Surrogate-model predictions (not calculations)

[ML-r2SCAN+rVV10 with HSE06 band edges] I41/amd TiO2(101)/Fd-3m MgSc2S4(110) interface: VBM of TiO2 relative to MgSc2S4 = -2.02 eV
[ML-r2SCAN+rVV10 with HSE06 band edges] P63/mmc MoSe2(0001) covered by Pnnm CuSe2(010) (remark: this method failed a lab check): Schottky barrier Φ_n = 1.05 eV